Task: estimate the ML-r2SCAN+rVV10 result for SrLaCuTe2Se in Cmcm.
Answer: predicted volume deformation potential of the band gap aV 2.08 eV